Values estimated by a neural network for real and hypothetical materials (not first-principles results).

At the ML-r2SCAN+rVV10 with HSE06 band edges level, tetragonal MgF₂(100) with a tetragonal Ba₂TiSi₂O₈(110) overlayer, fit 2 shows a valence offset (film less substrate) of 2.79 eV.